Machine-learning estimates, not calculations

Calculations on a hexagonal tungsten diselenide (0001)/hexagonal BaTiSi3O9(0001) stack with ML-estimated r²SCAN+rVV10 yield a work of interfacial separation of 0.29 J/m2. Calculations on a cubic cesium(110)/cubic Mo3Ga(110) stack with ML-estimated r²SCAN+rVV10 yield a work of interfacial separation of 1.1 J/m2. With ML-estimated r²SCAN+rVV10, we obtain for an orthorhombic Pd2B(010)/rhombohedral bismuth(01-15) stack a work of interfacial separation of 1.4 J/m2. With ML-estimated r²SCAN+rVV10, we obtain for P63/mmc NbSe2(0001) on Fm-3m PbS(110) (remark: this method failed a lab check: work of separation) a work of interfacial separation of 0.51 J/m2. With ML-estimated r²SCAN+rVV10, we obtain for an orthorhombic iridium monosilicide (101)/cubic zirconium carbide (100) stack a work of interfacial separation of 3.02 J/m2. With ML-estimated r²SCAN+rVV10, we obtain for a tetragonal niobium tetratelluride (100)/cubic boron phosphide (110) stack (remark: this method failed a lab check: work of separation) a work of interfacial separation of 0.4 J/m2. With ML-estimated r²SCAN+rVV10, we obtain for Pnma Ir2Si(001) on P6/mmm YB2(11-20) a work of interfacial separation of 4.1 J/m2. With ML-estimated r²SCAN+rVV10, we obtain for a cubic VRh3(111)/trigonal CaO2H2(0001) stack (remark: this method failed a lab check: work of separation) a work of interfacial separation of 0.75 J/m2. With ML-estimated r²SCAN+rVV10, we obtain for an orthorhombic platinum silicide (011)/tetragonal RbAgO(110) stack (remark: this method failed a lab check: work of separation) a work of interfacial separation of 0.66 J/m2. Calculations on a cubic YPt2(110)/tetragonal titanium aluminide (110) stack with ML-estimated r²SCAN+rVV10 yield a work of interfacial separation of 3.61 J/m2. With ML-estimated r²SCAN+rVV10, we obtain for an orthorhombic V6Si5(110)/hexagonal terbium(10-10) stack a work of interfacial separation of 3.52 J/m2. With ML-estimated r²SCAN+rVV10, we obtain for a hexagonal tungsten mononitride (0001)/rhombohedral sodium bismuthate (0001) stack (remark: this method failed a lab check: work of separation) a work of interfacial separation of 0.76 J/m2. With ML-estimated r²SCAN+rVV10, we obtain for a monoclinic hafnium tritelluride (001)/rhombohedral cesium oxide (10-14) stack (remark: this method failed a lab check: work of separation) a work of interfacial separation of 0.55 J/m2. With ML-estimated r²SCAN+rVV10, we obtain for a tetragonal Nb3B2(110)/orthorhombic indium vanadate (010) stack (remark: this method failed a lab check: work of separation) a work of interfacial separation of 3.01 J/m2. With ML-estimated r²SCAN+rVV10, we obtain for a cubic silver(100)/orthorhombic Nb5B6(010) stack a work of interfacial separation of 2.83 J/m2. With ML-estimated r²SCAN+rVV10, we obtain for a hexagonal Y5Si3(0001)/cubic VTc(111) stack a work of interfacial separation of 3.65 J/m2. With ML-estimated r²SCAN+rVV10, we obtain for a cubic ZrRh3(111)/rhombohedral Sb2Te2Se(0001) stack (remark: this method failed a lab check: work of separation) a work of interfacial separation of 1.73 J/m2. Calculations on a tetragonal hafnium dihydride (101)/orthorhombic Hf3AlN(021) stack with ML-estimated r²SCAN+rVV10 yield a work of interfacial separation of 3.18 J/m2. Calculations on Nb(110) on MgSiN2(100) (β-NaFeO2 structure) with ML-estimated r²SCAN+rVV10 (remark: this method failed its lab check) yield a work of separation (WoS) of 2.63 J/m2. Calculations on a cubic TbHg(110)/orthorhombic barium carbonate (001) stack with ML-estimated r²SCAN+rVV10 (remark: this method failed a lab check: work of separation) yield a work of interfacial separation of 1.03 J/m2. Calculations on a tetragonal BaNb4O6(001)/monoclinic gallium oxide (100) stack with ML-estimated r²SCAN+rVV10 (remark: this method failed a lab check: work of separation) yield a work of interfacial separation of 1.7 J/m2. With ML-estimated r²SCAN+rVV10, we obtain for a cubic lithium orthoniobate (100)/tetragonal lanthanum oxychloride (001) stack a work of interfacial separation of 0.31 J/m2. Calculations on P4/mmm TaRu(110) on Fm-3m TiN(100) with ML-estimated r²SCAN+rVV10 yield a work of interfacial separation of 3.06 J/m2. With ML-estimated r²SCAN+rVV10, we obtain for a hexagonal ruthenium(10-10)/cubic Co2MnSn(100) stack a work of interfacial separation of 5.01 J/m2. Calculations on a tetragonal protactinium(110)/hexagonal copper scandium oxide (11-20) stack with ML-estimated r²SCAN+rVV10 (remark: this method failed a lab check: work of separation) yield a work of interfacial separation of 2.91 J/m2. Calculations on a cubic magnesium oxide (100)/cubic barium fluoride (111) stack with ML-estimated r²SCAN+rVV10 yield a work of interfacial separation of 0.44 J/m2. Calculations on a cubic TbZn(100)/trigonal ditantalum nitride (11-2-1) stack with ML-estimated r²SCAN+rVV10 yield a work of interfacial separation of 3.34 J/m2. Calculations on a hexagonal scandium diboride (11-20)/orthorhombic zirconium monogermanide (010) stack with ML-estimated r²SCAN+rVV10 yield a work of interfacial separation of 3.82 J/m2. Calculations on ruthenium aluminide (110) on Ta-ended tantalum nitride (10−11) (tungsten carbide type) with ML-estimated r²SCAN+rVV10 (remark: this method has passed no lab check, and failed one on pairs that react) yield a work of separation (WoS) of 4.5 J/m2. Calculations on an orthorhombic strontium metatantalate (001)/rhombohedral sodium bifluoride (11-20) stack with ML-estimated r²SCAN+rVV10 yield a work of interfacial separation of 0.75 J/m2. With ML-estimated r²SCAN+rVV10, we obtain for a cubic Cu3Au(100)/tetragonal Pd4Se(110) stack a work of interfacial separation of 3.54 J/m2. With ML-estimated r²SCAN+rVV10, we obtain for I-42d AgInS2(101) on F-43m GaSb(100) a work of interfacial separation of 0.81 J/m2.